| Formula | Symmetry | Functional | Total (electronic + ionic) dielectric constant |
|---|---|---|---|
| rhombohedral MgZr₄(PO₄)₆ | R3̄ | ML-r2SCAN+U and HSE06 | 8.8 |
| trigonal Sr₆PtRu₂O₁₂Cl₂ | P3̄m1 | ML-r2SCAN and HSE06 | 12.2 |
| triclinic Ca₄ScVMoO₁₀ | P1̄ | ML-r2SCAN+U and HSE06 | 28.3 |
| monoclinic BiSb₂O₆ | Cm | ML-r²SCAN | 33.5 |
| orthorhombic Cs₂KCoF₆ | Immm | ML-r2SCAN+U and HSE06 | 7.2 |
| rhombohedral SnSb₃(PO₄)₆ | R3 | ML-PBEsol+U | 8.7 |
| triclinic FeSe₂O₅ | P1̄ | ML-r2SCAN+rVV10 and HSE06 | 8.4 |
| tetragonal BiNbO₄ | I4₁/amd | ML-r²SCAN | 50.2 |
| trigonal BaHg₂P₂ | P3̄m1 | ML-r2SCAN and r2SCAN+rVV10 | 29.1 |
| rhombohedral BeSc₂SnO₆ | R3 | ML-r²SCAN | 15.4 |
| orthorhombic LaGaO₃ | Pnma | ML-HSE06 | 26.1 |
| Ag2CrF5 | Immm | ML-r2SCAN+U and HSE06 | 6.9 |
| hexagonal ZnSc₂Se₄ | P6₃mc | ML-r2SCAN and r2SCAN+rVV10 | 16.1 |
| green phase BaY₂CuO₅ | - | ML-r2SCAN and HSE06 | 18.1 |
| Lu2CuO4 | Cmce | ML-r2SCAN and HSE06 | 14.8 |
| SrBe2P2 | P-3m1 | ML-r²SCAN | 14.0 |